Estimates, from a fitted model

For each compound: ML-estimated bandgap [electron volts]; ML-estimated average atomic volume [Å³]; ML-estimated thermal conductivity [W/(m K)]; ML-estimated low-frequency dielectric constant; ML-estimated hardness H [GPa]
NdReMoS8: 1.33 23.0 1.45 12 2.78
CuRh2S3I: 0.65 18.84 2.24 13 3.55
silver indium tin oxide AgIn0.94Sn0.06O2: 2.98 14.45 4.26 11 4.47
Ca3Ho2(PSe4)4: 1.98 25.8 1.04 12 2.01
germanium carbide: 2.58 11.92 536 10 24.4
CsO4PRu: 1.81 17.01 2.55 6.4 6.0
ZnAg0.73SnCu1.27S4: 1.53 21.0 1.68 10 2.74
KGeBiSe4: 1.45 29.6 0.58 21 1.02
Al0.97B0.03N: 6.02 10.28 37.2 9 18.7
calcium silver oxide Ca0.94Ag0.06O (Fm-3m, no. 225): 3.71 13.98 7.6 13 7.2
NaInBr4O12: 4.82 15.51 1.25 8 2.16
KRbP2Se8: 2.29 29.7 0.74 9 0.98
copper gallium iron oxide CuGa0.44Fe0.56O2: 1.86 11.30 4.42 13 5.9
silver copper oxide Ag0.85Cu0.15O: 1.02 13.12 2.15 21 2.85
Na0.27K0.73AsSe2: 1.92 28.8 0.82 13 0.69
potassium samarium selenide KSmSe2: 2.95 29.9 2.55 11 1.55
Li0.5Zn0.5C1.5Ga0.5N3 (Cmc21, no. 36): 4.44 13.14 3.03 6.4 5.1
Mn2Si0.2Sn0.8S4: 2.01 20.5 1.56 16 2.72
Ba4Ge3S8.9Te0.1Cl2: 2.81 28.0 0.76 10 1.96
potassium calcium hydride KCaH3 (Pm-3m, no. 221): 5.11 17.36 5.5 10 1.37
CuInSe1.82Te0.18: 0.95 24.7 3.02 12 2.09
Ca3N1.92Pr0.08: 1.50 19.13 3.47 15 4.83
Hg(HO)2: 3.59 11.55 2.55 7.5 1.52
Ba3Ta3ClO10: 3.81 15.66 1.72 37 6.9
SrZnCl3.76I0.24: 5.70 27.0 0.73 7.4 0.80
Cs2Sn0.99Al0.01I5.99: 1.29 44.3 0.425 8 0.66
rubidium cesium hydride Rb0.9Cs0.1H: 4.59 28.1 1.72 9 0.80
Ag1.72Zn0.232Cd0.928Sn0.99Se4: 1.15 26.9 0.69 11 1.37
Fe3Ba6BN8: 0.79 18.97 2.00 20 4.29
Ba3Li12Mg6Mo2N14: 2.20 12.31 3.20 15 6.4
Cs2P2Nd0.1Pd0.9Se6: 1.68 31.5 0.61 8 1.24
nickel iron gallium oxide Ni0.9Fe0.1Ga2O4: 3.49 10.29 5.8 11 11.1